Estimates, from a fitted model

Columns: ML-estimated band-gap energy [eV]; ML-estimated high-frequency dielectric constant; ML-estimated Debye temperature [K]; ML-estimated melting point [K]; ML-estimated volume per atom [Å³/atom]
TiS$_{25}$O$_{39}$ 2.65 3.00 238 400 17.1
Cs$_{0.4}$K$_{0.6}$Hg$_4$In$_5$Te$_{12}$ 1.03 8.9 131 870 35
Si$_6$As 1.02 12.4 519 1400 20
BN$_{0.9}$S$_{0.1}$ 5.19 3.77 918 1600 9.6
Eu$_2$MnSi$_2$Se$_6$O 2.23 5.3 210 1300 25
Sr3Bi2TeO9 [P-3c1] 2.54 4.91 332 1600 15.2
ZnMgGeSe4 2.27 6.1 245 1100 25
KAg$_2$BiS$_{2.25}$O$_{0.75}$ 1.57 7.0 179 930 22
Cu$_2$ZnSn$_{0.6}$Si$_{0.4}$Se$_4$ 1.31 8.2 254 1200 22
Mn4P6Se12S 2.01 8.2 195 880 24
rhombohedral Gd$_{1.2}$Tm$_{0.8}$Te$_3$ [R-3m] 0.69 10.5 186 1700 32
KNa$_2$N 1.07 4.92 258 650 24
Mg$_{0.94}$Cu$_{0.06}$S 3.93 4.93 514 1800 17.6
CuSb$_{0.52}$Bi$_{0.48}$S$_2$ 1.17 11.8 246 870 21
Sr$_2$CS$_2$O$_6$ 5.30 2.96 335 1100 14.7
Cu$_3$Bi$_6$S$_{10}$Cl 0.77 12.2 204 1000 23
hexagonal Lu(HO)$_3$ [P6$_3$/m] 5.67 3.28 388 970 8.4
MnAlClO$_2$ 4.79 3.11 403 1400 14.6
K0.6Tl1.4Pb3C3O9F2 3.91 3.95 233 970 14.8
MgSnP$_2$ 1.92 7.9 346 1200 25
LaN$_{0.95}$O$_{0.05}$ 1.49 9.5 357 2300 18.1
Ni$_{0.92}$Cu$_{0.08}$O 3.14 5.2 561 2000 9.1
Ge0.21TePb0.79 0.30 31.3 169 1000 32
BaY(PS$_4$)$_2$ 3.21 4.93 252 1200 24
Cu$_6$AsO$_5$Cl 2.07 4.76 268 1100 13.4
NdScTi2O7 3.50 5.0 562 2000 11.8
As$_6$Sr 1.13 11.4 218 910 26
CsIn$_{0.25}$Al$_{0.75}$Si$_2$Se$_6$ 2.67 4.99 178 1100 29
Tb3LuS6 2.09 6.9 280 1900 22
Ba3Se4 1.75 6.1 181 1500 33
Al$_{0.94}$Y$_{0.06}$N 5.40 4.32 850 2400 10.8
CsSn$_{0.8}$Ca$_{0.2}$Br$_3$ 2.04 4.62 137 800 39